AcAg (Pm-3m, cubic), (210) surface by ML-r2SCAN → work function 2.85 eV
Ca3ZnTa2O9 (P-3m1), (0001) surface, from the bulk band edges by ML-HSE06 → ionization potential 5.86 eV
ZnZrN2 (R-3m, rhombohedral) by ML-r2SCAN → electronic permittivity by r2SCAN 8.6
a-Co34Ge26P15Te25 by ML-r2SCAN+rVV10 (remark: a learned potential made the glass) → formation energy -0.04 eV/atom
Mn2Sb (P4/nmm, tetragonal) by ML-r2SCAN → shear modulus 25.8 GPa
face-centered cubic Ag(110)/hexagonal CaP(10-10) stack by ML-r2SCAN+rVV10 with HSE06 band edges (remark: this method failed a lab check) → electron barrier 0.51 eV
amorphous 63.9Na2O–36.1HfO2 (mol%) by ML-r2SCAN+rVV10 (remark: a learned potential made the glass) → Young's modulus 49.9 GPa
Nb0.7Sm0.3O2.2 on a GaN substrate by ML-r2SCAN with hybrid band edges (remark: a learned potential made the glass; this method failed a lab check; 4f levels left out) → electron barrier 1.05 eV
bct In(001)/rhombohedral Ni3S2(10-11), fit 2 by ML-r2SCAN+rVV10 (remark: this method failed a lab check) → work of separation 1.27 J/m²
amorphous 83TiO2-17SnO2 (mol%) by ML-r2SCAN (remark: a learned potential made the glass) → static dielectric constant 27.2
C12H17FN2O3 (P-1, triclinic) by ML-r2SCAN+rVV10 → electron effective mass 8.1 m_e
single-layer HfSe2 on a Pt(100) electrode by ML-r2SCAN+rVV10 with HSE06 band edges (remark: this method failed a lab check) → electron barrier 0.49 eV
Hf3MnC (Cmcm) by ML-r2SCAN → resistivity at 300 K 97 μΩ cm
CuPd(110) on C(111) (diamond structure) by ML-r2SCAN+rVV10 (remark: this method failed a lab check) → work of separation 1.79 J/m²
tetragonal Nb5Te4(110)/cubic Rb2Se(111) stack by ML-r2SCAN+rVV10 with HSE06 band edges (remark: this method failed a lab check) → electron barrier 1.30 eV
Li6PuO6 (R-3m) by ML-r2SCAN+rVV10 (remark: without LO-TO splitting) → highest zone-center phonon 714 cm-1
interface between CoAl(110) and HfSiO4(100) (zircon type) by ML-r2SCAN+rVV10 (remark: this method failed a lab check) → work of separation 0.99 J/m²
Co12Ni3As (Im-3m, cubic), (110) surface by ML-r2SCAN → work function 4.57 eV
K3Bi2NpS6 (C2/m, monoclinic), (130) surface, from the bulk band edges by ML-r2SCAN → ionization potential 3.59 eV
Hf10C6As5 (P-6m2), (0001) surface by ML-r2SCAN → adsorption energy of O by r2SCAN 0.57 eV
CaAg2Sn3 (Immm) by ML-r2SCAN → shear modulus 16.9 GPa
fcc Rh, dilute Ge impurity by ML-r2SCAN → heat of solution from its element -0.80 eV
Rb6Dy3InBi2Se12 (P2/m, monoclinic) by ML-r2SCAN+rVV10 → electron effective mass 0.45 m_e
a-Sb36Se26Te22S16 by ML-r2SCAN+rVV10 (remark: a learned potential made the glass) → Young's modulus 20.2 GPa